Mg7Zr14Cr6C8 in P63/mmc was studied in ML-DFT (r2SCAN), where its elastic constant C33 equals 190 GPa.